Predictions of a model fitted to DFT for known or invented materials (not calculations).

crystal	space group	theory	r2SCAN gap without the coupling [eV]
K2NaCrH4	#70	ML-r2SCAN meta-GGA	0.84